Approximate values from a learned model for real and hypothetical materials:

ML-r2SCAN with HSE06 band edges run on tetragonal Ba2SnO4 (barium orthostannate) (I4/mmm, no. 139), yttrium incorporated on the tin sublattice (remark: further charges may be stable) finished: (0/-1) defect level above the top of the valence band = 1.01 eV
ML-r2SCAN with HSE06 band edges run on monoclinic SrP3 (strontium phosphide) (C2/m, no. 12), carbon incorporated on the phosphorus sublattice (remark: further charges may be stable) finished: (0/-1) defect level above the top of the valence band = 0.45 eV
ML-r2SCAN with HSE06 band edges run on hexagonal CuAlO2 (copper aluminum oxide) (P6_3/mmc, no. 194), hydrogen incorporated on the oxygen sublattice (remark: further charges may be stable) finished: (0/-1) defect level above the top of the valence band = 2.05 eV
ML-r2SCAN+rVV10 with HSE06 band edges run on monoclinic CsIn2I6Br2Cl (Pm, no. 6), cesium on the chlorine site (remark: further charges may be stable) finished: (0/-1) defect level above the top of the valence band = 1.62 eV
ML-r2SCAN+rVV10 with HSE06 band edges run on Ba4La2AlInSe10 (Cmc21), Ba on In's site (remark: further charges may be stable) finished: (0/-1) defect level above the top of the valence band = 0.60 eV
ML-r2SCAN with HSE06 band edges run on cubic Mg3N2 (magnesium nitride) (Ia-3, no. 206), carbon incorporated on the nitrogen sublattice (remark: further charges may be stable) finished: (0/-1) defect level above the top of the valence band = 1.71 eV
ML-DD-RSH-CAM run on CdGa4As2P2S (P2), P vacancy (remark: further charges may be stable) finished: (0/-1) defect level above the top of the valence band = 1.09 eV
ML-DD-RSH-CAM run on Li2CuTaTe4 (P-1), Li vacancy (remark: further charges may be stable) finished: (0/-1) defect level above the top of the valence band = 0.24 eV
ML-DFT-HSE06 run on monoclinic ordered ZnTe0.5Se0.5 (Cm, no. 8), lithium incorporated on the zinc sublattice (remark: further charges may be stable) finished: (0/-1) defect level above the top of the valence band = 0.03 eV
ML-DFT-HSE06 run on orthorhombic SiSeS (Cmmm, no. 65), fluorine incorporated on the selenium sublattice (remark: further charges may be stable) finished: (0/-1) defect level above the top of the valence band = 2.13 eV
ML-r2SCAN with HSE06 band edges run on trigonal Tl2CuCdScTe4 (P3m1, no. 156), copper vacancy defect (remark: further charges may be stable) finished: (0/-1) defect level above the top of the valence band = 0.00 eV
ML-DFT-HSE06 run on rhombohedral CaBi2HfO6 (calcium bismuth hafnium oxide) (R3, no. 146), chromium incorporated on the hafnium sublattice (remark: further charges may be stable) finished: (0/-1) defect level above the top of the valence band = 1.30 eV
ML-DFT-HSE06 run on Ga4AlSb5 (R3m), Ru on Ga's site (remark: further charges may be stable) finished: (0/-1) defect level above the top of the valence band = 0.55 eV
ML-r2SCAN+rVV10 with HSE06 band edges run on Ag2InAlSe4 (I-4), Se vacancy (remark: further charges may be stable) finished: (0/-1) defect level above the top of the valence band = 1.53 eV
ML-r2SCAN with HSE06 band edges run on tetragonal ordered In0.5Al0.5P (I-42d, no. 122), phosphorus interstitial (remark: further charges may be stable) finished: (0/-1) defect level above the top of the valence band = 1.40 eV
ML-DFT-HSE06 run on cubic LaZnBi intermetallic (F-43m, no. 216), hydrogen interstitial defect (remark: further charges may be stable) finished: (0/-1) defect level above the top of the valence band = 0.20 eV